Within ML-DFT-r2SCAN, Rb$_2$Ag$_2$HfTe$_4$ in Pc is found to have an optical dielectric constant of 5.59.